Estimates, from a fitted model

Columns: ML-estimated volume per atom [Å³]; ML-estimated linear thermal expansion coefficient [10⁻⁶ K⁻¹]; ML-estimated thermal conductivity k [W/(m K)]
Ba<sub>7</sub>Ni<sub>3</sub>Ga<sub>8</sub>O<sub>22</sub>, 15.33 11 2.2
RbRe<sub>2</sub>O<sub>6</sub>, 14.09 6.9 7.1
HfH<sub>9</sub>Ti<sub>2</sub>NO<sub>4</sub>, 8.64 15 2.3
BrNNa<sub>2</sub>O<sub>3</sub>, 16.62 37 1.3
Nb<sub>3</sub>Ge<sub>2</sub>, 16.61 9 14
Na2CdSn2Se6, 29.2 15 0.9
H<sub>4</sub>C<sub>6</sub>Te<sub>2</sub>SCl<sub>5</sub>O, 18.11 28 1.4
HoTa<sub>4</sub>Al<sub>8</sub>, 17.13 9 18
monoclinic H<sub>5</sub>PbC<sub>2</sub>SIO<sub>6</sub> (No. 14), 13.03 24 0.8
Cl4 H8 Mn1 N4 Sb2, 14.78 22 1.1
Ba<sub>4</sub>Mn<sub>2</sub>ZnO<sub>9</sub>, 14.82 12 1.2
Ca<sub>3</sub>Gd<sub>7</sub>B<sub>2</sub>, 30.7 14 1.6
ZnIn<sub>4</sub>, 24.2 27 58
Tb₂NiHo₈O₁₆, 13.53 9 2.3
TbLiV₄O₁₂, 13.15 7.4 2.8
Pr<sub>2</sub>TeSe<sub>2</sub>, 30.0 11 1.6
K<sub>5</sub>Yb<sub>2</sub>GeAs<sub>2</sub>P<sub>3</sub>, 28.5 23 1.2
YbIn<sub>5</sub>Ru, 22.3 15 29
BaAgPO<sub>4</sub>, 14.96 13 1.2
NaGaAsO4F, 11.66 11 3.9
KGeBiSe<sub>4</sub>, 29.6 22 0.58
NdSb2H7O7 (P212121), 11.42 19 1.2
KAg<sub>2</sub>BiS<sub>3</sub>, 24.5 20 0.36
TmAl7Ir3, 15.99 10 17